Surrogate-model predictions

Ir(110) covered by Ni<sub>3</sub>Si(110)
functional: ML-predicted r2SCAN+rVV10
separation work: 5.74 J/m^2

P-3m1 BaMg2As2(0001) on F-43m GaP(110)
functional: ML-predicted r2SCAN+rVV10
separation work: 0.83 J/m^2